README: all listed values are machine-learned estimates of what the stated method would give and should not be cited as calculations or measurements. Some random noise has been added.

For an extra Nb atom between lattice sites at the boundary between Ge(100) and a film of Ni2Ge (remark: an idealized interface), we find the estimated r2SCAN meta-GGA dopant segregation energy to be -2.70 eV.
We consider an extra W atom between lattice sites located at the Si(110)/Au boundary (remark: an idealized interface), for which the estimated r2SCAN meta-GGA segregation energy (minimum dopant energy over interface sites minus its energy within the semiconductor) is -1.8 eV.
At the estimated r2SCAN meta-GGA level, the segregation energy (minimum dopant energy over interface sites minus its energy within the semiconductor) for the amorphous Sc0.9Si0.1O1.55/Ge(100) heterointerface hosting interstitial vanadium (remark: an idealized interface; a learned potential made the glass) is -2.9 eV.
Using estimated r2SCAN meta-GGA, we find that the dopant segregation energy (best interface site relative to the semiconductor interior, negative if the interface is preferred) for Se on a host lattice site located at the Si(111)/PdSn boundary (remark: an idealized interface) is about -1.8 eV.
For reference, the estimated r2SCAN meta-GGA best-site segregation energy for a single Mn interstitial where V3Pd meets Ge(110) (remark: an idealized interface) is about -2.51 eV.
The entry for a single Zn interstitial at the boundary between Ge(100) and a film of La3Sn7 (remark: an idealized interface) records the estimated r2SCAN meta-GGA segregation energy (minimum dopant energy over interface sites minus its energy within the semiconductor) as -1.68 eV.
Property: segregation energy per atom (most stable interface position minus a position inside the semiconductor); system: substitutional Zn in the interfacial region of Fe/Ge(110) (remark: an idealized interface); estimated r2SCAN meta-GGA value: -0.8 eV.
